{"formula": "Sr8TlCu3Ru2O14", "sg": "C2/m", "case": "at 300 K", "xc": "ML-r2SCAN+U", "100 × κC/(κP + κC)": 14}
{"formula": "Ca₈B₄As₇PF₄", "sg": "P2₁", "xc": "ML-HSE06 hybrid DFT", "sub-bandgap reflectance": 0.18}